Estimated by a model fitted to DFT

Task: estimate the surrogate hybrid DFT (HSE06) result for N on O's site next to Sn on Zr's site in monoclinic ZrO2 (P21/c) (remark: shallow levels aren't counted).
Answer: transition level above valence band (+2/-1) 1.87 eV

Task: estimate the ML-hybrid DFT (HSE06) result for a complex of a Zn dopant on an Al site and an interstitial C atom (Zn_Al–C_i) in alpha-Al2O3 (#167).
Answer: binding energy (positive if they attract) (between neutral defects) 3.79 eV

Task: estimate the ML-predicted hybrid DFT (HSE06) result for Al on Hf's site next to interstitial Hf in HfO2 (Pca21) (remark: shallow levels aren't counted).
Answer: transition level above valence band (-2/-3) 5.49 eV

Task: estimate the ML-hybrid DFT (HSE06) result for B on Si's site next to Ga on Si's site in 3C-SiC (F-43m) (remark: shallow levels aren't counted).
Answer: transition level above valence band (-1/-2) 1.04 eV

Task: estimate the estimated hybrid DFT (HSE06) result for a complex of a Ga dopant on a P site and a vacant P site (Ga_P–Va_P) in zinc-blende InP (#216).
Answer: binding energy (positive if they attract) (Fermi level at the valence band's top) -0.19 eV

Task: estimate the surrogate hybrid DFT (HSE06) result for Cl on N's site next to Li on Ga's site in wurtzite GaN (P63mc).
Answer: binding energy (positive if they attract) (Fermi level at the conduction band's bottom) 2.63 eV

Task: estimate the surrogate hybrid DFT (HSE06) result for a complex of a Si dopant on a N site and an interstitial Na atom (Si_N–Na_i) in wurtzite AlN (#186).
Answer: binding energy (positive if they attract) (Si_N(0) + Na_i(+1) → Si_N–Na_i(+1)) 0.46 eV

Q: What does ML-hybrid DFT (HSE06) give for Fe diffusing interstitially in α-quartz O2Si (q=0)?
A: The migration barrier is 0.34 eV.